Estimates from a network trained on simulations for materials that may not exist:

| formula | theory | remark | electron barrier [eV] |
|---|---|---|---|
| P4/nmm lanthanum fluorosulfide (001) covered by Fm-3m copper(100) | ML-r2SCAN+rVV10 with HSE06 band edges | this method failed a lab check | -0.19 |
| P4_32_12 copper(I) sulfide (101) covered by Imm2 Cu2SnTe3(010) | ML-r2SCAN+rVV10 with HSE06 band edges | this method failed a lab check | 0.73 |
| Pnnm PtGe2(010) on R-3c Al2O3(01-12) | ML-r2SCAN+rVV10 with HSE06 band edges | this method failed a lab check | 3.84 |
| P6322 Ni3N(11-21) on Pnnm RuAs2(010) | ML-r2SCAN+rVV10 with HSE06 band edges | this method failed a lab check | -0.01 |
| I4/mmm Ba2ZrS4(001) covered by Cmcm BaPd(010) | ML-r2SCAN+rVV10 with HSE06 band edges | this method failed a lab check | -0.69 |
| Cmcm barium zinc oxysulfide (011) covered by Pm-3m BaMoO3(100), fit 3 | ML-r2SCAN+rVV10 with HSE06 band edges | this method failed a lab check | 1.12 |
| I-42d CuBS2(110) covered by P2_13 cobalt monosilicide (110) | ML-r2SCAN+rVV10 with HSE06 band edges | this method failed a lab check | 1.47 |
| Pm-3m barium stannate (100) covered by Im-3m iron(111) | ML-r2SCAN+rVV10 with HSE06 band edges | this method failed a lab check | -0.36 |